Machine-learning estimates, not calculations

| Crystal | Functional | Work of separation W_sep [J/m2] |
|---|---|---|
| P-3m1 MgI2(01-11) on R-3m RbTbSe2(10-11) | ML-r²SCAN+rVV10 | 0.56 |